Machine-learned estimates follow: all values approximate what the named method would give, and none is a calculation or measurement. Some random noise has been added.

For Pb(111) deposited over C impurities at 2.5e14 cm⁻² on rutile-type MgF2(110) (remark: not checked against measurements), the relaxed separation energy per unit area at the ML-r2SCAN level of theory is 0.26 J/m2.
The value we adopt for the ML-r2SCAN relaxed interfacial work of separation of an interface holding Mg at a dose of 1.2e15 cm^-2 between Pd(111) and Zr-ended aluminium diboride-type ZrB2(0001) (remark: not checked against measurements) is 2.9 J/m².
In this work, the relaxed separation work for AgMg(110) deposited over 9.0e14 atoms/cm² of F on TiSi-ended Ti5Si3(10-11) (Mn5Si3 structure) (remark: this method has passed no lab check, and failed one on pairs that react) at the ML-r2SCAN+rVV10 level is 1.63 J/m2.
For TiN(001) deposited over H at a coverage of 0.45 ML on Ta-ended Ta2AlC(0001) (211 MAX structure) (remark: not checked against measurements), the film-substrate work of separation (including relaxation, with the impurity remaining on the surface where it is more stable) at the ML-r2SCAN level of theory is 0.4 J/m2.
Entry for a film of Au(111) on rock salt-type BaO(001) with 9.4 atoms/nm² of F at the interface (remark: not checked against measurements): ML-r2SCAN relaxed work of separation = 0.71 J/m².
The ML-r2SCAN+rVV10 relaxed work of separation (impurity left on the energetically preferred surface) for Ga(010) in contact with Ta-ended TaN(10-11) (tungsten carbide structure) across an interface containing 4.4 atoms of Cl per square nanometre (remark: this method has passed no lab check, and failed one on pairs that react) is 1.3 J/m2.
The entry for the Ti(0001)/ZnF2(100) (rutile structure) junction incorporating 4.1 atoms of P per square nanometre (remark: not checked against measurements) records the ML-r2SCAN relaxed work of separation (impurity left on the energetically preferred surface) as 2.04 J/m².
The ML-r2SCAN+rVV10 work of adhesion (energy per area to part the interface into relaxed surfaces, leaving the impurity where the energy is lower) for the Sc(0001)/TaN-ended ε-TaN-type TaN(0001) stack with B at 1.14 monolayer coverage between the layers (remark: this method has passed no lab check, and failed one on pairs that react) is 3.57 J/m2.
For YF3(010) (β-YF3 structure) coated with Sn(100), with an amount of H equivalent to 1.25 ML at the boundary (remark: this method failed a lab check: a work of adhesion's change between two substrates), the relaxed work of adhesion at the ML-r2SCAN+rVV10 level of theory is 0.3 J/m².
What does ML-r2SCAN give for the relaxed work of separation (cost per unit area of detaching the film, with the impurity on the more favourable face) of the Na(110)/TaB(111) (CrB structure) stack with 3.3 atoms of O per square nanometre between the layers (remark: not checked against measurements)? about 1.43 J/m2.
